Estimates, from a fitted model

# ML-estimated H_V [GPa]; ML-estimated total thermal conductivity [W/mK]; ML-estimated Debye temperature [kelvin]; ML-estimated melting point [K]
Ga0.16Bi1.84O3 is 3.61 1.14 250 1178
Gd0.77Ce0.23 is 0.66 6.4 160 1345
AgYSrS3 is 2.26 1.35 280 1577
V2P is 11.2 19.5 570 2140
Mg6Ba is 1.82 21.8 300 873
AgMgCeS3 is 2.26 1.04 280 1518
MnP3 is 9.4 10.1 620 1362
CrAsSe3 is 2.34 1.97 230 996
W6Co7Ta3C4 is 13.6 7.5 390 2009
La0.22S0.78O6 is 1.36 1.81 210 320
GaAlSe2 is 1.45 7.3 220 1153
Cd3Se2Br2 is 0.75 0.85 150 1004
PtPdMgVAu is 3.72 8.1 250 1435
Pt6W7 is 6.7 30.3 380 2535
Cs4SnP4Se12 is 0.98 0.498 130 806
LuLiSi is 5.5 3.24 360 1664
Hg2S (P6_3/mmc, no. 194) is 0.472 1.38 110 645
Al0.79Ti1.21 is 6.7 10.1 490 1750
Ta0.94W0.06C is 18.3 42.6 580 3873
Cu2V is 3.22 29.2 380 1353
Hf6Y3N11 is 19.5 3.61 480 2680
PtNb2 (Pa-3, no. 205) is 8.5 11.0 320 2173
Nb2ErC is 5.5 20.8 330 2184
Ti0.91W0.09C (Fm-3m, no. 225) is 31.6 31.3 850 3165